| crystal | method | density [g cm⁻³] |
|---|---|---|
| Si0.88Y0.12O1.387N0.369 glass | an ML model of a learned potential | 2.77 |
| (SiO2)0.87(Y2O3)0.096(Al2O3)0.034 glass | an ML model of a learned potential | 2.68 |
| Si0.79Al0.14Ti0.07O1.175N0.503 glass | an ML model of a learned potential | 2.62 |
| amorphous Ge26Ga9Se50Te15 | an ML model of a learned potential | 4.56 |
| (Al2O3)0.55(MgO)0.45 glass | an ML model of a learned potential | 2.88 |
| Zr90Ge10 glass (at.%) | an ML model of a learned potential | 4.70 |
| (SiO2)0.734(Sc2O3)0.158(Al2O3)0.07(Ta2O5)0.038 glass | an ML model of a learned potential | 2.92 |
| amorphous Sb50Y29Ta21 oxide | an ML model of a learned potential | 5.31 |